# Output of a DFT surrogate for materials that may not exist (not calculations)

[ML-r2SCAN+rVV10] 1L BiOBr on a PtTe electrode: unrelaxed interfacial cleavage energy = 0.24 J/m²
[ML-r²SCAN] (Dy,Li)O_x-inserted amorphous SiO₂/HfO₂ (inserted cations: 50% Dy, 50% Li) (remark: a learned potential made the glass; this method failed a lab check; the HfO2 is largely crystalline): threshold voltage shift = -0.677 V
[ML-r2SCAN, quasi-harmonic to first order] PbLi₄O₄ [Cmcm, #63]: r²SCAN orientation-averaged coefficient of linear thermal expansion at 300 K = 16.3 ppm/°C
[ML-r2SCAN+rVV10] PbSr [Pm3̄m, #221]: G-modulus = 18.8 GPa
[ML-HSE] Ga₂O₃–MgO glass (37 mol% Ga₂O₃, 63 mol% MgO) (remark: a learned potential made the glass): predicted electronic gap counting tail states = 4.20 eV
[ML-HSE] GaNiF₅ [P2₁2₁2, #18]: predicted energy band gap = 6.06 eV
[ML-r²SCAN] TiGa2Sn2 [Pmmn]: plasma energy ħω_p = 4.13 eV
[ML-r²SCAN] Sr3Sn2GeO9 [R-3c]: electronic contribution to the dielectric constant from r2SCAN = 4.01
[ML-r2SCAN+rVV10] double-layer P₂S₃ (remark: this method failed a lab check): work of separation = 0.231 J/m²
[ML-r²SCAN] SiO₂–Al₂O₃–TiO₂ glass (92.2 mol% SiO₂, 3.6 mol% Al₂O₃, 4.1 mol% TiO₂) (remark: a learned potential made the glass): predicted electronic gap counting tail states = 3.89 eV
[ML-r²SCAN] NiSi deposited on c-BN(110): specific interface energy γ_i = 3.88 J/m²
[ML-r2SCAN+rVV10] BiInBa₃ [C2/m, #12], one indium and one barium atom with their lattice sites swapped, charge: 0: antisite pair formation energy (nearby sites) = 1.80 eV
[ML-r²SCAN] Ti₁₅HfSr₈Ba₈O₄₈ [Imm2, #44], (1 0 0) surface, from the bulk band edges: E_vac − E_VBM = 5.49 eV
[ML-r2SCAN+rVV10] 1L ZrSe₂ on an Ir(100) electrode: unrelaxed interfacial cleavage energy = 1.80 J/m²
[ML-HSE06 + SOC] In₀.₃₁₂₅Ga₀.₆₈₇₅As₀.₇₅P₀.₂₅/GaAsSb (Sb content 18.75%) heterojunction (substrate: InP(001)) (remark: this method failed a lab check): valence band step from GaAs₀.₈₁₂₅Sb₀.₁₈₇₅ to In₀.₃₁₂₅Ga₀.₆₈₇₅As₀.₇₅P₀.₂₅ = -0.25 eV
[ML-r²SCAN] GaZr₆Ge₁₅Te₁₀Se₈ [P1, #1]: E_form = -0.55 eV/atom
[ML-r2SCAN with HSE06 band edges] HfZrO4 [P21], Sc on Zr's site (remark: further charges may be stable): (0/-) thermodynamic transition level above the valence band edge = 0.85 eV
[ML-r²SCAN] Nb2NSe2 [P63mc]: predicted energy band gap = 0.00 eV
[ML-r²SCAN] amorphous Ta52Al26Si22 oxide (remark: a learned potential made the glass): predicted electronic gap counting tail states = 3.72 eV
[an ML model of a dielectric-dependent hybrid + SOC] β-(Al₀.₆₂₅Ga₀.₃₇₅)₂O₃/β-Al₀.₇₅In₀.₂₅GaO₃ heterojunction (substrate: β-LuIn₀.₅Ga₀.₅O₃(010)) (remark: this method failed a lab check): valence band step from β-Al₀.₇₅In₀.₂₅GaO₃ to β-Al₁.₂₅Ga₀.₇₅O₃ = -0.08 eV
[ML-r2SCAN with hybrid band edges] amorphous Ga0.6Ta0.4O1.9 on GaAs (remark: a learned potential made the glass; this method failed a lab check): ΔE_c (Ga₀.₆Ta₀.₄O₁.₉ minus GaAs) = 1.18 eV
[ML-r²SCAN] Ta₂O₅–HfO₂–ZrO₂–Lu₂O₃ glass (36 mol% Ta₂O₅, 33.1 mol% HfO₂, 23 mol% ZrO₂, 7.9 mol% Lu₂O₃) (remark: a learned potential made the glass): static k value = 18.8
[ML-r2SCAN+rVV10 with HSE06 band edges] cubic Ca(100) on top of brownmillerite-type Ca₂Al₂O₅(110) (remark: this method failed a lab check): φ_Bn = 1.19 eV
[ML-r2SCAN with HSE06 band edges] MgO [P4₂/mnm, #136], oxygen-site carbon (C_O) (remark: further charges may be stable): (0/-) thermodynamic transition level above the valence band edge = 3.90 eV